At the ML-r²SCAN level, the (0001) surface of Ti2Fe3Mn (space group P63/mmc) shows a *OH adsorption energy ΔE from r2SCAN of -2.06 eV.
At the ML model of the study of adsorption in HSE06 (starting from r2SCAN's structures) level, an Al3ScCu6(0 1 0) slab (space group P21/m, monoclinic) shows an energy of adsorption of H2O from the Heyd–Scuseria–Ernzerhof (HSE06) functional of -0.82 eV.
According to an ML model of the study of adsorption in HSE06+D4 (starting from r2SCAN's structures), a Pt6Co5Cr(1 2 -1) slab (space group P2/m, monoclinic) has an energy of adsorption of OH from the D4-corrected HSE06 hybrid functional of -0.51 eV.
According to ML-r²SCAN, a GeAuZn5(0 0 1) slab (space group P4/mmm, tetragonal) has a r²SCAN ΔE_ads(H) of 0.22 eV.
According to ML-RPBE, a W2TeSe2S(11-20) slab (space group P3m1, trigonal) has a hydrogen adsorption energy calculated with the RPBE functional of -0.47 eV.
According to an ML model of the study of adsorption in HSE06 (starting from r2SCAN's structures), an AlMg5Re(0 0 1) slab (space group Immm, orthorhombic) has an energy of adsorption of OH from the Heyd–Scuseria–Ernzerhof (HSE06) functional of -1.57 eV.
According to ML-BEEF-vdW, on RPBE's structures, a SiRh4Pt(3 1 1) slab (space group F-43m, cubic) has an E_ads(S) from BEEF-vdW of -2.02 eV.
At the ML-r²SCAN level, a Pb2Ta(1 0 3) slab (space group Fddd, orthorhombic) shows a r²SCAN ΔE_ads(F) of -1.84 eV.
According to an ML model of the study of adsorption in HSE06 (starting from r2SCAN's structures), a Cu15Co2La2(10-11) slab (space group R-3m, rhombohedral) has a H adsorption energy (HSE06) of -0.57 eV.
According to ML-r²SCAN, the (111) surface of Pt5Se8 (space group F-43m) has a r²SCAN ΔE_ads(H) of -0.35 eV.
According to ML-RPBE, a V3Si8Ni2Mo7(1 1 -1) slab (space group P1, triclinic) has a hydrogen adsorption energy calculated with the RPBE functional of -0.58 eV.
According to ML-RPBE, an Ir3Sr2O8(1 0 0) slab (space group C2/m, monoclinic) has an oxygen adsorption energy calculated with the RPBE functional of 2.11 eV.
According to an ML model of the study of adsorption in HSE06 (starting from r2SCAN's structures), the (101) surface of HfIn (space group P4/mmm) has an energy of adsorption of COOH from the Heyd–Scuseria–Ernzerhof (HSE06) functional of -2.00 eV.
According to ML-RPBE, a TaHf3N2(10-13) slab (space group P63/mmc, hexagonal) has a nitrogen adsorption energy calculated with the RPBE functional of -2.99 eV.
According to an ML model of the study of adsorption in HSE06 (starting from r2SCAN+rVV10's structures), a VGeP(2 0 -1) slab (space group C2/m, monoclinic) has an energy of adsorption of CO from the Heyd–Scuseria–Ernzerhof (HSE06) functional of -0.83 eV.
At the ML-RPBE level, a La17Te24(0 0 1) slab (space group I-4, tetragonal) shows a hydrogen adsorption energy calculated with the RPBE functional of -0.26 eV.
According to ML-RPBE, the (1 1 0) facet of zinc telluride (ZnTe) has a hydrogen adsorption energy calculated with the RPBE functional of 1.62 eV.
At the ML model of the study of adsorption in HSE06+D4 (starting from r2SCAN's structures) level, a Rh3RbO6(1 1 -1) slab (space group Cm, monoclinic) shows an E_ads(H) from HSE06+D4 of -1.68 eV.
At the ML-RPBE level, an In2Au3MgTi2(1 1 2) slab (space group P-4m2, tetragonal) shows a hydrogen adsorption energy calculated with the RPBE functional of -0.29 eV.
At the ML-r²SCAN level, an AuCo3Ir2(10-12) slab (space group P63/mmc, hexagonal) shows a r²SCAN ΔE_ads(F) of -0.60 eV.
According to ML-RPBE, a SnMn2Ge(1 1 2) slab (space group Pmmn, orthorhombic) has a nitrogen adsorption energy calculated with the RPBE functional of 0.04 eV.
According to an ML model of the study of adsorption in HSE06 (starting from r2SCAN's structures), a RuAl2Mn3Ba3O18(1 0 0) slab (space group P-1, triclinic) has an energy of adsorption of OH from the Heyd–Scuseria–Ernzerhof (HSE06) functional of 1.33 eV.
At the ML-RPBE level, the (110) surface of Y12Ni6Pb (space group Im-3) shows a hydrogen adsorption energy calculated with the RPBE functional of -0.88 eV.
According to ML-BEEF-vdW, on RPBE's structures, the (20-21) surface of TiV6Sn6 (space group P6/mmm) has a CO adsorption energy (BEEF-vdW) of -2.19 eV.